Properties predicted by machine learning for materials that may not exist (not first-principles results):

With ML-r2SCAN+rVV10 with HSE06 band edges, we obtain for P-4m2 InGaP2(100) [zincblende (110)] on Fm-3m YN(100) a valence-band offset (film minus the substrate) of 0.32 eV.
Calculations on TiSSe4 (2L) with ML-r2SCAN+rVV10 (remark: this method failed a lab check) yield a work of separation of 0.297 J m⁻².
Calculations on Au2PdGd (Pmmn) with ML-LDA yield a bulk modulus K of 144 GPa.
With ML-r2SCAN with HSE06's shift, we obtain for TiO2–Al2O3 glass (78 mol% TiO2, 22 mol% Al2O3) (remark: a learned potential made the glass; this method failed a lab check) an estimated Tauc gap of 4.11 eV.
With ML-r2SCAN+rVV10, we obtain for GaRbS2 (P4/nmm) a bulk modulus K of 30.2 GPa.
With ML-r2SCAN+rVV10, we obtain for DyAsSe2 (Ibam) a bulk modulus K of 66 GPa.
With an ML model of a learned potential, we obtain for amorphous Si57Ta28Sc15 oxynitride with 34% N a volumetric mass density of 4.48 g/cm3.
With ML-r2SCAN with HSE06 band edges, we obtain for an Au2Pb/ZnS (001) stack (remark: this method failed a lab check) an n-type SBH of 1.70 eV.
Calculations on a crystalline Hf3TiC4 gate on a-HfO2, with 4.5 interfacial O atoms per nm² with ML-r²SCAN (remark: a learned potential made the glass; this method failed a lab check) yield a Φm,eff of 3.54 eV.
Calculations on Va_Ag in GaZnAgTe3 (C2221) with an ML model of the study of a defect (r2SCAN, against HSE06's band edges) (remark: further charges may be stable) yield a mid-gap defect formation energy in the most favourable chemical-potential limit of -0.12 eV.
Calculations on Au2PdMg4 (R-3m) with ML-r²SCAN yield a bulk modulus K of 77 GPa.
With ML-r2SCAN+rVV10 with HSE06 band edges, we obtain for NiSi3P4 (100) on AgTcO4 (112) a valence-band offset (film minus the substrate) of 1.96 eV.